Estimates, from a fitted model

Each compound, then its ML-estimated lattice thermal conductivity [W/(m K)]
LaGeTe₃: 0.9
CaCo₁.₈₆Ni₀.₀₁As₂: 5.4
SnP7Pd3: 7.4
VC₀.₄Cl₀.₆: 17
Rb3AlP2: 0.9
ScPtAs: 5.4
DyScSn: 5.0
Ce0.91Fe4Bi0.5985Sb11.3715 (space group Im-3): 1.4
AlPSe: 7.3
Al₀.₆₇In₀.₃₃CuTe₂: 4.0
Cu₂CoSnTe₄ (space group No. 121): 3.5
BaCd₂La₂Mg₆Sb₈: 1.4
Er₁₀.₉₇Tm₀.₀₃Pd₄In₉: 2.8
Nb₀.₈Co₀.₉Ni₀.₁Sb (space group No. 216): 3.2
Ag₂ZnSnTe₄: 1.1
Eu₀.₉₂₁₂Rb₀.₀₁₈₈Fe₄Sb₁₂.₀₈: 1.7